Properties predicted by machine learning for known or invented materials:

Within ML-r²SCAN, Pt3Fe on amorphous SiO2 (remark: a learned potential made the glass; this method failed a lab check) is found to have an effective workfunction Φ_eff of 4.99 eV. Within ML-r²SCAN, Os on amorphous SiO2 (remark: a learned potential made the glass; this method failed a lab check) is found to have an effective workfunction Φ_eff of 4.58 eV. OsAl on amorphous Al2O3 was studied in ML-r²SCAN (remark: a learned potential made the glass; this method failed a lab check), where its effective workfunction Φ_eff equals 3.94 eV. crystalline Pd3Sn on amorphous SiO2 was studied in ML-r²SCAN (remark: a learned potential made the glass; this method failed a lab check), where its effective workfunction Φ_eff equals 4.70 eV. crystalline CuIr on amorphous HfSiO4 with 7 O/nm² between them was studied in ML-r²SCAN (remark: a learned potential made the glass; this method failed a lab check), where its effective workfunction Φ_eff equals 6.27 eV. a ScPt gate electrode on amorphous SiO2 was studied in ML-r²SCAN (remark: a learned potential made the glass; this method failed a lab check), where its effective workfunction Φ_eff equals 3.50 eV. crystalline AgC on amorphous Al2O3 with 2 O/nm² between them was studied in ML-r²SCAN (remark: a learned potential made the glass; this method failed a lab check), where its effective workfunction Φ_eff equals 4.72 eV. AlPb on amorphous ZrO2 with 4.5 O/nm² between them was studied in ML-r²SCAN (remark: a learned potential made the glass; this method failed a lab check), where its effective workfunction Φ_eff equals 3.76 eV. a Mo3Bi gate electrode on amorphous Al2O3, with 2 interfacial O atoms per nm² was studied in ML-r²SCAN (remark: a learned potential made the glass; this method failed a lab check), where its effective workfunction Φ_eff equals 4.42 eV. Within ML-r²SCAN, a Nb3Al gate electrode on amorphous ZrO2, with 4.5 interfacial O atoms per nm² (remark: a learned potential made the glass; this method failed a lab check) is found to have an effective workfunction Φ_eff of 3.94 eV. a largely disordered SrZr gate electrode on amorphous HfO2 was studied in ML-r²SCAN (remark: a learned potential made the glass; this method failed a lab check), where its effective workfunction Φ_eff equals 3.29 eV. Within ML-r²SCAN, a Pb3Ti gate electrode on amorphous HfO2 (remark: a learned potential made the glass; this method failed a lab check) is found to have an effective workfunction Φ_eff of 3.83 eV. Within ML-r²SCAN, Ba3Ag on amorphous Al2O3 with 7 O/nm² between them (remark: a learned potential made the glass; this method failed a lab check) is found to have an effective workfunction Φ_eff of 3.31 eV. Within ML-r²SCAN, an Ir3La gate electrode on amorphous SiO2 (remark: a learned potential made the glass; this method failed a lab check) is found to have an effective workfunction Φ_eff of 3.45 eV. Within ML-r²SCAN, a Ti3Au gate electrode on amorphous Al2O3 (remark: a learned potential made the glass; this method failed a lab check) is found to have an effective workfunction Φ_eff of 3.84 eV. a crystalline Ti3ZrC4 gate electrode on amorphous HfSiO4, with 4.5 interfacial O atoms per nm² was studied in ML-r²SCAN (remark: a learned potential made the glass; this method failed a lab check), where its effective workfunction Φ_eff equals 3.86 eV.